Sc3Ni7Si2 in R-3m, #166 by ML-r²SCAN -> L* value 79.7
Zr3La2Sb4 in C2/m, #12 by ML-r2SCAN+rVV10 -> density of electronic states at ε_F 0.553 per eV per atom
Sb3P3S10O5 in R3, #146 by ML-r²SCAN -> m_h* (DOS) 4.1 m0
CuIn5Si4S4 in P-42m, #111, at a temperature of 300 K by ML-r2SCAN+rVV10 -> lattice thermal conductivity κ_L for 100 nm grains 2.67 W/mK
V3(ThO4)2 in R-3m, #166 by ML-HSE -> energy gain of the FM state over the most stable alternative spin configuration -28 meV per magnetic atom
Y3GaO6 in Cmc21, Y vacancy by ML-HSE (remark: further charges may be stable) -> (0/-1) CTL below the CBM 3.99 eV
Ti5Nb4V in P4/mmm, #123 by ML-r²SCAN -> RMS Fermi velocity 2.80 ×10⁵ m/s
Fm-3m GeTe(100) on I41/amd ScVO4(100) by ML-r2SCAN+rVV10 with HSE06 band edges -> CBM of the film relative to the substrate 0.18 eV